tetragonal MoTiV2O10 in #115 by ML-r2SCAN+rVV10 → valence-band hole effective mass 2.35 m0